# Properties predicted by machine learning (not calculations)

- CaCuP (P63/mmc), Mg on Cu's site, in the growth that favours it most: ML-r²SCAN with HSE06 band edges (remark: further charges may be stable) midgap formation energy 1.45 eV
- BeSnAsP (I212121), Sb on Sn's site, in the growth that favours it most: ML-r²SCAN with HSE06 band edges (remark: further charges may be stable) midgap formation energy 1.15 eV